Surrogate-model predictions

tetragonal MoO₂(100) with a CuTe(001) overlayer; ML-estimated r2SCAN+rVV10; work per unit area to separate the interface into two free surfaces: 0.33 J/m2
BeSe(110) with a La₂O₂Te(101) overlayer; ML-estimated r2SCAN+rVV10; work per unit area to separate the interface into two free surfaces: 0.42 J/m2